Q: What does ML-r²SCAN give for GaNiCoMn (P-421m)?
A: The direction-averaged coefficient of linear thermal expansion (CLTE) at 300 K is 11.2 ppm/°C.

Q: What does ML-r²SCAN give for Mn23B6 (Fm-3m)?
A: The estimated band gap is 0.00 eV.

Q: What does an ML model of a dielectric-dependent hybrid+SOC give for the junction between β-Ga0.75Al1.25O3 and β-Al1.25In0.25Ga0.5O3 on a (−201) β-Al1.5Ga0.5O3 substrate (remark: this method failed a lab check)?
A: The valence band step from β-Al1.25In0.25Ga0.5O3 to β-Al1.25Ga0.75O3 is -0.27 eV.

Q: What does ML-r²SCAN+rVV10 give for amorphous La77Hf23 oxide (remark: a learned potential made the glass)?
A: The ρ is 6.91 g/cm3.